## P4/nmm SrHBr(001) on Pnma Ca3SiO(100)
ML-r2SCAN+rVV10 with HSE06 band edges results
valence offset (film less substrate): -4.8 eV